trigonal Pb2AgFr3F9 [P-3m1, No. 164]; ML-r2SCAN+rVV10; formation energy: -2.51 eV/atom